Machine-learning estimates, not calculations

Task: estimate the surrogate r²SCAN+rVV10 result for Pm-3m LaZn(110) on Fm-3m PbF2(110) (remark: this method failed a lab check: work of separation).
Answer: ideal work of separation (W_sep) 1.9 J m⁻²